Properties predicted by machine learning for real and hypothetical materials

With ML-HSE06 with spin–orbit coupling, we obtain for the Ge0.875Si0.125/Al0.375Ga0.625As0.5P0.5 heterojunction on a (001) AlAs0.6875Sb0.3125 substrate (remark: this method failed a lab check) a conduction-band edge of Al0.375Ga0.625As0.5P0.5 above that of Si0.125Ge0.875 of 0.2 eV.
With ML-r²SCAN with HSE06 band edges, we obtain for P on the C site (P_{C}) in Be2C [Fm-3m, no. 225] (remark: further charges may be stable) a (0/−) charge transition level above the VBM of 2.1 eV.
Calculations on β-Al0.5Ga1.5O3/β-Al0.25In0.25Ga1.5O3 on β-Al1.25Ga0.75O3(001) with an ML model of a dielectric-dependent hybrid with spin–orbit coupling (remark: this method failed a lab check) yield a valence-band edge of β-Al0.5Ga1.5O3 above that of β-Al0.25In0.25Ga1.5O3 of -0.1 eV.
With ML-r²SCAN+rVV10, we obtain for orthorhombic Sb2Se3 (101) with a tetragonal YB4 (001) overlayer (remark: this method failed a lab check) a work of separation of 2.2 J/m².
With ML-r²SCAN+rVV10, we obtain for Ra2OAtF [C2/m, no. 12] a m_e* of 0.3 m₀.
Calculations on ZrSi2 on AlN(10-10) with ML-r²SCAN with HSE06 band edges (remark: this method failed a lab check) yield an n-type barrier height of 2.3 eV.
With ML-r²SCAN+rVV10 with HSE06 band edges, we obtain for Zr on the Ho site (Zr_{Ho}) in CdHoCsTe3 [Cmcm, no. 63] (remark: further charges may be stable; 4f levels left out) a (+/0) charge transition level above the VBM of 1.1 eV.
Calculations on amorphous In68Ga20Sn12 oxide with ML-r2SCAN (remark: a learned potential made the glass) yield a low-frequency dielectric constant of 15.
Calculations on Zn on the Ge site (Zn_{Ge}) in Ge3N4 [P63/m, no. 176] with ML-r²SCAN with HSE06 band edges (remark: further charges may be stable) yield a (0/−) charge transition level above the VBM of 1.0 eV.
With ML-r²SCAN+rVV10, we obtain for the Cd(OH)2 bilayer (remark: this method failed a lab check) a work of separation of 0.55 J/m².
With ML-r²SCAN+rVV10, we obtain for PdTl2Cl6 [Fm-3m, no. 225] a hole effective mass of 1.8 m₀.
With ML-r2SCAN, we obtain for SnMn2CuS4 [I-42m, no. 121] a bare plasma frequency ω_pl of 0.9 eV.